| Formula | Symmetry | Case | Functional | Remark | VBM depth below vacuum [eV] |
|---|---|---|---|---|---|
| (101)-oriented GdZr$_6$ReO$_{16}$ surface | I422, tetragonal | from the bulk band edges | ML-HSE06 hybrid DFT | - | 5.71 |
| (10$\bar{1}$1)-oriented PdSb$_2$O$_6$ surface | P$\bar{3}$1m, trigonal | from the bulk band edges | ML-r2SCAN+U | - | 7.50 |
| La2TiO5 | P21/c | (10-1) surface, from the bulk band edges | ML-HSE06 hybrid DFT | - | 6.91 |
| (100)-oriented CaZnSi$_2$As$_4$ surface | I$\bar{4}$, tetragonal | from the bulk band edges | ML-HSE06 hybrid DFT | - | 4.87 |
| LaCu3Ge2O9 | Pmma | (001) surface, from the bulk band edges | ML-r2SCAN+rVV10 | - | 6.55 |
| (011)-oriented PuMnO$_3$ surface | Pnma, orthorhombic | from the bulk band edges | ML-r2SCAN meta-GGA | - | 3.71 |
| Ba6Mg5B12P2O34 | P2/m | (001) surface, from the bulk band edges | ML-HSE06 hybrid DFT | - | 6.88 |
| (0001)-oriented YI$_3$ surface | R$\bar{3}$, rhombohedral | from the bulk band edges | ML-HSE06 hybrid DFT | - | 6.99 |
| As2Te2S | C2/m | (201) surface, from the bulk band edges | ML-r2SCAN+rVV10 | - | 5.03 |
| (112)-oriented ordered Mg$_{0.5}$Zn$_{0.5}$S surface | P$\bar{4}$m2, tetragonal | from the bulk band edges | ML-r2SCAN meta-GGA | - | 6.55 |
| (100)-oriented DyWO$_4$Br surface | C2/m, monoclinic | from the bulk band edges | ML-r2SCAN meta-GGA | 4f levels left out | 7.94 |
| TiS2 | Pa-3 | (100) surface, from the bulk band edges | ML-HSE06 hybrid DFT | - | 6.25 |